# Approximate values from a learned model for real and hypothetical materials (not calculations)

ZnGa2Te2Se2 (P1) by ML-r2SCAN+rVV10 => K_0 41.2 GPa
MgGa2O4 (Cm) by ML-DFT (r2SCAN) => hole effective mass 3.7 m₀
face-centered cubic Al, Ag in dilute solid solution by ML-DFT (r2SCAN) => solution energy relative to the elemental solute 0.21 eV
NbVZnPO8 (P-1) by ML-hybrid DFT (HSE06) => estimated band gap E_g 2.78 eV
CsPH (P1) by ML-r2SCAN+rVV10 => hole effective mass 2.74 m₀
RbAl2CuSF7 (Pm), (001) surface, from the bulk band edges by ML-DFT (r2SCAN) => valence band maximum below the vacuum level 5.10 eV
La₂Dy₃Lu₂V₃O₁₈ (No. 2) by ML-DFT (r2SCAN) => formation energy from the elements -3.50 eV per atom
P-3m1 MgO2H2(0001) on R3m MoS2(0001) by ML-r2SCAN+rVV10 (remark: this method failed a lab check) => interfacial work of separation 0.29 J m⁻²
a-InHfAsSe (atomic ratio In:Hf:As:Se = 22:18:3:57) by ML-r2SCAN+rVV10 (remark: a learned potential made the glass) => formation energy per atom (E_form) -0.91 eV per atom
CuS₂ (No. 191), neutral sulfur vacancy, S-rich conditions by ML-DFT (r2SCAN) => ΔE_f 0.23 eV
LuVO4 (I41/amd), N on O's site by ML-r2SCAN with HSE06 band edges (remark: further charges may be stable) => trap level E_t − E_v (1-/0) 2.27 eV
amorphous Co69Zr21B10 by ML-DFT (r2SCAN) (remark: a learned potential made the glass) => density 8.02 g/cm³